- Hf5 O24 Sn7 (space group #3): ML-r²SCAN+rVV10 rigidity modulus 87 GPa
- Br3 Pr1(031) slab (space group #58): ML-r2SCAN (remark: 4f levels left out) E_vac − E_VBM 7.29 eV
- Ba10 Ge2 O19 Sc2 Zn2 (space group #2): ML-r2SCAN bulk modulus K 85 GPa
- amorphous Si0.53Al0.34Y0.13O1.07N0.46: ML-r²SCAN with HSE06's shift (remark: a learned potential made the glass; this method failed a lab check) predicted optical band gap Eg from the Tauc plot 5.12 eV
- film of Pnma Ca2Si(001) on Fm-3m Tl2PtCl6(111): ML-r²SCAN+rVV10 with HSE06 band edges hole barrier from Ca2Si into Tl2PtCl6 2.08 eV
- TiN(001) on LiCl(001) (rock salt structure): ML-r²SCAN+rVV10 with HSE06 band edges Schottky barrier height for electrons 2.56 eV
- Ca2 Ga1 O6 Ta1 (space group #225): ML-PBEsol enthalpy of formation -2.83 eV/atom
- film of Fm-3m PbSe(100) on R-3m MgAl2Se4(0001): ML-r²SCAN+rVV10 with HSE06 band edges hole barrier from PbSe into MgAl2Se4 0.95 eV